Task: estimate the ML-DFT-r2SCAN result for Zr₆Pd₅Bi (space group Immm, orthorhombic).
Answer: spectral reflectance R(λ) at 550 nm 47.7 %

Q: What does ML-DFT-r2SCAN give for Sc₄CH (space group P2/m, monoclinic)?
A: The spectral reflectance R(λ) at 550 nm is 34.8 %.

Task: estimate the ML-DFT-r2SCAN result for Hf₂Ti₃Ir (space group P6₃/mmc, hexagonal).
Answer: spectral reflectance R(λ) at 550 nm 56.8 %

Task: estimate the ML-DFT-r2SCAN result for Ba₃Al₂Cu₂W₂ (space group Pmc2₁, orthorhombic).
Answer: spectral reflectance R(λ) at 550 nm 48.6 %